Estimates for ideal, clean interfaces

Compound & Method & Remark & W$_{sep}$ [J/m²] \\
\hline
Fd-3m LaRu2(111) on P21/c Pd7Se2(100) & estimated r2SCAN+rVV10 & - & 3.54 \\
film of Cu$_{3}$Ge (100) (Pmmn) on Nb$_{2}$C (100) (Pnma) & estimated r2SCAN+rVV10 & - & 3.39 \\
film of Ba$_{2}$Nb$_{5}$O$_{9}$ (001) (P4/mmm) on NaCl (100) (Fm-3m) & estimated r2SCAN+rVV10 & this method failed a lab check: work of separation & 0.53 \\
film of ScGe (111) (Cmcm) on Ca (110) (Fm-3m) & estimated r2SCAN+rVV10 & - & 1.33 \\
I4/mmm HfH2(101) on Pnnm CuSe2(010) & estimated r2SCAN+rVV10 & - & 2.07 \\
film of PbTiO$_{3}$ (100) (P4mm) on Li$_{2}$Se (110) (Fm-3m) & estimated r2SCAN+rVV10 & - & 1.01 \\
film of CoSi (110) (P2$_{1}$3) on Ca$_{3}$BiN (110) (Pm-3m) & estimated r2SCAN+rVV10 & this method failed a lab check: work of separation & 1.48 \\
film of Co$_{2}$Si (100) (Pnma) on Ni$_{3}$Se$_{2}$ (01-12) (R32) & estimated r2SCAN+rVV10 & - & 2.38 \\
Pb (111) on a Ta$_{2}$Si (101) substrate & estimated r2SCAN+rVV10 & this method has passed no lab check, and failed one on pairs that react & 1.88 \\
Zr(0001) on TaSi2(0001) (C40 structure) & estimated r2SCAN+rVV10 & this method has passed no lab check, and failed one on pairs that react & 4.39 \\
P-3m1 MgCl2(0001) on Ibam SiS2(100) & estimated r2SCAN+rVV10 & - & 0.11 \\
film of PtIn$_{2}$ (110) (Fm-3m) on FeCo (110) (Pm-3m) & estimated r2SCAN+rVV10 & - & 2.89 \\
film of Ca$_{2}$SnO$_{4}$ (010) (Pbam) on CuPN$_{2}$ (110) (I-42d) & estimated r2SCAN+rVV10 & - & 1.81 \\
film of NbIr$_{3}$ (110) (Pm-3m) on Sb$_{2}$S$_{3}$ (100) (Pnma) & estimated r2SCAN+rVV10 & this method failed a lab check: work of separation & 2.62 \\
Li (110) on a ScN (001) substrate & estimated r2SCAN+rVV10 & this method failed its lab check & 1.14 \\
film of TaIr$_{3}$ (111) (Pm-3m) on ZnF$_{2}$ (101) (P4$_{2}$/mnm) & estimated r2SCAN+rVV10 & this method failed a lab check: work of separation & 1.5 \\
film of MgMoN$_{2}$ (10-10) (P6$_{3}$/mmc) on Al$_{4}$C$_{3}$ (0001) (R-3m) & estimated r2SCAN+rVV10 & - & 1.68 \\
film of Fe$_{3}$Si (100) (Fm-3m) on Au (110) (Fm-3m) & estimated r2SCAN+rVV10 & - & 3.83 \\
film of LaOBr (001) (P4/nmm) on CaPdF$_{6}$ (11-20) (R-3) & estimated r2SCAN+rVV10 & - & 0.49 \\
film of YOF (0001) (R-3m) on DyCl$_{3}$ (021) (Cmcm) & estimated r2SCAN+rVV10 & - & 0.35 \\
Pm-3m YPd3(110) on P63/mmc Be(10-10) & estimated r2SCAN+rVV10 & - & 3.65 \\
film of TaO$_{2}$ (100) (P4$_{2}$/mnm) on FeNi$_{3}$ (110) (Pm-3m) & estimated r2SCAN+rVV10 & - & 1.99 \\
P-3m1 Co2AlSi2(0001) on P-3m1 AgScSe2(0001) & estimated r2SCAN+rVV10 & this method failed a lab check: work of separation & 1.37 \\
film of LaH$_{2}$ (111) (Fm-3m) on CuInO$_{2}$ (01-12) (R-3m) & estimated r2SCAN+rVV10 & this method failed a lab check: work of separation & 1.73 \\